Calculated results with some random noise added

compound  space group  case  method  remark  transition level above valence band (-3/-8) [eV]
polar orthorhombic HfO2  Pca2_1  defect pair of titanium substituting for hafnium and aluminum substituting for hafnium  approximate HSE06  Al_Hf–Ti_Hf(-8) may not be converged; some electrons of Al_Hf–Ti_Hf(-8) may be the host's own  5.89